Estimates, from a fitted model

# ML-estimated band gap E_g [eV]
KNb3(TeSe6)2 1.15
ordered SrSe0.5S0.5 3.95
BeSi2Ag10S10 2.16
Ba0.99Bi0.01O 4.04
SrPb0.02Mg0.98F4 9.64
NiSb2WO7 2.66
Tl6Ni(TeO5)2 2.41
CeHgSe2N2O4 3.09
Ba0.23Sr1.77ZnWO6 3.65
La5Cu6.33N0.02S6.98O4 2.13
Bi1.26In0.74Se3 0.79
Hf0.97Mn0.03S2 2.04
Li2Al2S5 (C2/c) 3.68
BaHgSiS4 3.36
As2BiS6Tl 1.56
Ti0.99V0.01O2 3.18
K0.2TiAg0.8AsO5 2.60
Ti4O2.8S4.2 0.63
ErEuCuSe3 1.78
La0.98Ga0.06Cr0.94O3 3.02
Nb0.23Zr0.77S2 0.80
Tm3Ag3H4S8 2.50
KYZnSe3 (Cmcm) 2.53
Ge0.05Pb0.95Se0.97S0.03 0.25